Surrogate-model predictions

ordered Hf0.5Zr0.5O2 (Pc), Y-for-Hf substitution paired with a N-for-O substitution, ordered alloy
functional: ML-predicted HSE06 hybrid DFT
binding energy (positive if they attract) (between neutral defects): 1.51 eV

CaF2 (Fm-3m), Zr-for-Ca substitution paired with Ca on the F site
functional: ML-estimated HSE06 hybrid DFT
binding energy (positive if they attract) (Fermi level at mid-gap): 0.2 eV

diamond cubic Si (Fd-3m), interstitial Na next to interstitial Na
functional: ML-HSE06 hybrid DFT
binding energy (positive if they attract) (Na_i(+1) + Na_i(+1) → Na_i–Na_i(+2)): -0.36 eV

zircon-type ZrSiO4, P-for-Zr substitution paired with a Hf-for-Zr substitution
functional: estimated HSE06 hybrid DFT
binding energy (positive if they attract) (between neutral defects): 0.14 eV

alpha-quartz GeO2 (P3_121), H interstitial paired with a Ta-for-Ge substitution
functional: surrogate HSE06 hybrid DFT
binding energy (positive if they attract) (Fermi level at the host's own trapped hole's level): -0.63 eV

hexagonal La2O3 (P-3m1), C on O's site next to Hf on La's site
functional: ML-predicted HSE06 hybrid DFT
binding energy (positive if they attract) (C_O(-2) + Hf_La(-1) → C_O–Hf_La(-3)): 0.38 eV

rhombohedral LaAlO3 (R-3c), Be on La's site next to Sn on La's site
functional: ML-HSE06 hybrid DFT
binding energy (positive if they attract) (Be_La(-1) + Sn_La(+1) → Be_La–Sn_La(0)): 0.51 eV

zinc-blende GaP (F-43m), Lu on Ga's site next to Te on P's site
functional: ML-predicted HSE06 hybrid DFT
binding energy (positive if they attract) (Lu_Ga(0) + Te_P(+1) → Lu_Ga–Te_P(+1)): -0.01 eV

theta-Al2O3 (C2/m), Si-for-O substitution paired with an As-for-Al substitution
functional: surrogate HSE06 hybrid DFT
binding energy (positive if they attract) (As_Al(0) + Si_O(0) → As_Al–Si_O(0)): 2.52 eV

InGaZnO4 (P2/m), P-for-Ga substitution paired with a Na-for-Ga substitution, ordered alloy
functional: ML-estimated HSE06 hybrid DFT
binding energy (positive if they attract) (Na_Ga(-1) + P_Ga(+2) → Na_Ga–P_Ga(+1)): 1.28 eV

cubic BAs (F-43m), Sc-for-B substitution paired with a Nb-for-B substitution
functional: ML-estimated HSE06 hybrid DFT
binding energy (positive if they attract) (Fermi level at the conduction band's bottom): 0.17 eV

AlN, Co interstitial paired with a Ca-for-Al substitution
functional: estimated HSE06 hybrid DFT
binding energy (positive if they attract) (Ca_Al(-1) + Co_i(0) → Ca_Al–Co_i(-1)): 0.45 eV

β-Ga2O3, F interstitial paired with a C-for-Ga substitution
functional: surrogate HSE06 hybrid DFT
binding energy (positive if they attract) (C_Ga(+1) + F_i(+1) → C_Ga–F_i(+2)): 1.01 eV

wurtzite ZnO (P63mc), C on Zn's site next to interstitial Be
functional: ML-HSE06 hybrid DFT
binding energy (positive if they attract) (between neutral defects): 2.26 eV

4H-SiC (P63mc), Sc on Si's site next to Sn on Si's site
functional: estimated HSE06 hybrid DFT
binding energy (positive if they attract) (Sc_Si(0) + Sn_Si(0) → Sc_Si–Sn_Si(0)): -0.05 eV

c-In2O3, Si-for-In substitution paired with an As-for-In substitution
functional: surrogate HSE06 hybrid DFT
binding energy (positive if they attract) (between neutral defects): 0.64 eV

m-ZrO2, In-for-Zr substitution paired with a Cl-for-O substitution
functional: ML-HSE06 hybrid DFT
binding energy (positive if they attract) (between neutral defects): 5.14 eV

monoclinic HfO2 (P21/c), K on Hf's site next to Ti on Hf's site
functional: ML-HSE06 hybrid DFT
binding energy (positive if they attract) (Fermi level at the host's own trapped hole's level): 0.68 eV

β-Si3N4 (P63/m), Ag on Si's site next to P on Si's site
functional: ML-HSE06 hybrid DFT
binding energy (positive if they attract) (Ag_Si(0) + P_Si(+1) → Ag_Si–P_Si(+1)): 0.6 eV

C (Fd-3m), In on a lattice site paired with As on a lattice site
functional: surrogate HSE06 hybrid DFT
binding energy (positive if they attract) (between neutral defects): 3.2 eV

zircon-type HfSiO4, Na interstitial paired with a F-for-O substitution
functional: ML-estimated HSE06 hybrid DFT
binding energy (positive if they attract) (F_O(-1) + Na_i(-1) → F_O–Na_i(-2)): 0.57 eV

MgO (Fm-3m), Ge on Mg's site next to Nb on Mg's site
functional: ML-predicted HSE06 hybrid DFT
binding energy (positive if they attract) (Ge_Mg(+2) + Nb_Mg(+3) → Ge_Mg–Nb_Mg(+5)): -2.16 eV

InP, C interstitial paired with a C-for-P substitution
functional: ML-estimated HSE06 hybrid DFT
binding energy (positive if they attract) (Fermi level at mid-gap): 2.08 eV

α-quartz SiO2 (P3221), Ag on Si's site next to interstitial Cu
functional: estimated HSE06 hybrid DFT
binding energy (positive if they attract) (Ag_Si(-2) + Cu_i(+1) → Ag_Si–Cu_i(-1)): 3.4 eV